ML estimates for known or invented materials

Formula & Space group & Case & Theory & Phonon thermal conductivity κph in grains of size 100 nm [W/m-K] \\
\hline
CuNiCr2O8 & P21 & at 300 K & ML-r2SCAN+U & 2.49 \\